| compound | symmetry | case | functional | remark | result |
|---|---|---|---|---|---|
| Tb2ZnS4 | Pnma | - | ML-r2SCAN | - | electron effective mass m* 0.74 m₀ |
| CsPO2BrH | R-3 | - | ML-r2SCAN | - | predicted band gap 5.41 eV |
| Cs6Na5H2Br11 | Pna2_1 | - | ML-r2SCAN+rVV10 | - | electron effective mass m* 0.83 m₀ |
| V2Ga3Ag2S | P6_322 | - | ML-rev-vdW-DF2 | - | enthalpy of formation -0.27 eV atom⁻¹ |
| amorphous Sn29Ge23S37Se11 | - | - | ML-r2SCAN with HSE06's shift | a learned potential made the glass; this method failed a lab check | predicted Tauc band gap 0.86 eV |
| YIr4Ga3 | I4/mmm | - | ML-r2SCAN | - | shear modulus 76 GPa |
| Sr2Nb5O9(001) (P4/mmm)/CdCl2(0001) (R-3m) stack | - | - | ML-r2SCAN+rVV10 with HSE06 band edges | this method failed a lab check | n-type Schottky barrier height 0.09 eV |
| MgB4(100) (Pnma) grown on CuFeO2(01-12) (R-3m) | - | - | ML-r2SCAN+rVV10 | this method failed a lab check | work of separation 1.35 J/m2 |
| Sr2ZnB6O12 | P-1 | (-113) facet, from the bulk band edges | ML-r2SCAN | - | ionization potential (IP) 6.99 eV |
| ScSbO3 | Pnma | - | ML-r2SCAN | - | optical dielectric constant calculated with r2SCAN 5.57 |
| Sr2PtO4 | I4_1/acd | - | ML-r2SCAN | - | effective mass of a hole (m*h) 2.00 m₀ |
| MgRh2Bi | Pc | - | ML-r2SCAN | - | enthalpy of formation -0.29 eV atom⁻¹ |
| Ba4Sr8Ca4LaAsS16 | I4/m | - | ML-HSE06 | - | ε_inf 4.72 |
| SrAlSnH | P3m1 | - | ML-r2SCAN | - | static k value 18.0 |
| crystalline TaZrN2/a-HfO2 | - | - | ML-r2SCAN | a learned potential made the glass; this method failed a lab check | effective work function 4.29 eV |
| Ag5In2F12 | C2/m | - | ML-r2SCAN | - | shear modulus 10.2 GPa |